- Zn2AlSbN4 [Pmn21], (120) surface: ML-r2SCAN meta-GGA ionization energy 5.49 eV
- WZn2SrN4 [I-42m, #121], neutral tungsten vacancy, W-rich: ML-r2SCAN meta-GGA defect formation enthalpy ΔHf 7.80 eV
- AlN/In0.3125Al0.1875Ga0.5N heterojunction on a (0001) GaN substrate: ML-HSE06 + SOC (remark: this method failed a lab check) conduction band discontinuity ΔEc (positive if higher in the second layer) -1.58 eV
- InSe monolayer supported on IrTe2: ML-r2SCAN+rVV10 unrelaxed work of separation W_sep 0.28 J/m^2
- HgGa2Si6Se2 [R-3m]: ML-r2SCAN+rVV10 estimated bandgap energy 1.01 eV
- Be7HgTe8 [F-43m, #216], beryllium vacancy: ML-HSE06 hybrid DFT (remark: further charges may be stable) trap level Et − Ev (0/-1) 0.18 eV
- amorphous Ni65Zr32Si3 oxide: ML-r2SCAN+rVV10 (remark: a learned potential made the glass) dens. 5.52 g cm⁻³
- ScAs on top of CdS(10-10): ML-r2SCAN meta-GGA interface energy per unit area -0.35 J/m^2
- CuN4O10 [P-1, #2]: ML-r2SCAN+U modulus of rigidity 8.4 GPa
- W2Zr3O12 [Pbcn, #60]: ML-r2SCANh optical permittivity ε_opt 3.13
- CoZn3S4 [P-43m, #215]: ML-r2SCAN and r2SCAN+rVV10 optical permittivity ε_opt 5.89
- HfAlAcO5 [C2/c, #15]: ML-r2SCAN meta-GGA ΔHf -3.64 eV per atom
- Al11Er3Sr2Si4C3 [P4mm, #99]: ML-r2SCAN meta-GGA plasma frequency ωp 3.18 eV
- MgRuBr6 [C2/m]: ML-r2SCAN+rVV10 effective mass of electrons 7.0 m_0
- V2Zn [P21/m]: ML-r2SCAN meta-GGA bulk modulus 131 GPa
- Ga4HgPbI2O14 [Imm2], at 300 K: ML-r2SCAN meta-GGA κ_lat without phonon-isotope scattering 1.67 W/mK
- Sr3MnScO6 [C2/c], (11-1) surface: ML-r2SCAN+U γ_surf 1.10 J/m^2
- In5Zr5Ra4Ba6O30 [P-4m2, #115]: ML-r2SCAN meta-GGA (remark: without LO-TO splitting) highest-frequency Γ mode without LO–TO splitting 726 1/cm
- (1-10) Ag8HHg4Ge3O16 surface [P1, #1]: ML-r2SCAN meta-GGA γ_surf 0.44 J/m^2
- Al2Cu2ReAs4P4 [P-1], As on Cu's site: ML-HSE06 hybrid DFT (remark: further charges may be stable) trap level Et − Ev (+1/0) 0.76 eV
- Mg10ZnO11HF [P21/c, #14]: ML-HSE06 hybrid DFT estimated bandgap energy 5.70 eV
- AlNbZr [P2/m, #10]: ML-r2SCAN meta-GGA ΔHf -0.31 eV per atom
- AgZnAl6 [I-4m2]: ML-r2SCAN meta-GGA estimated bandgap energy 0.00 eV
- amorphous In52Zn37Sn11 oxide: ML-r2SCAN meta-GGA (remark: a learned potential made the glass) εs 15.2
- amorphous Ga64Hf36 oxynitride with 38% N: ML-r2SCAN+rVV10 (remark: a learned potential made the glass) Young's modulus 136 GPa
- YF3 [Pnma], interstitial Li: ML-r2SCAN with HSE06 band edges (remark: further charges may be stable) trap level Et − Ev (+1/0) 8.67 eV
- Pd(111) on ZnTiO3(10−14) (ilmenite structure): ML-r2SCAN+rVV10 with HSE06 band edges n-type SBH 1.91 eV
- TiBe2PdO8H4 [P-1, #2]: ML-r2SCAN meta-GGA bulk modulus 99 GPa
- MgYSb2 [P4/nmm, #129], pair of Mg_Sb and Sb_Mg antisite defects, charge: 0: ML-r2SCAN meta-GGA energy cost of swapping two nearby atoms 2.24 eV
- a-SiO2/a-HfO2 interface with Lu–Sn oxide interlayer (cation ratio 75:25): ML-r2SCAN meta-GGA (remark: a learned potential made the glass; this method failed a lab check; the HfO2 is largely crystalline) Vth change -0.201 V
- (0001) Bi2SeS2 surface [R-3m, #166], from the bulk band edges: ML-HSE06 hybrid DFT ionization energy 6.52 eV
- ZnAsTe [Pnna, #52]: ML-r2SCAN+rVV10 modulus of rigidity 19.2 GPa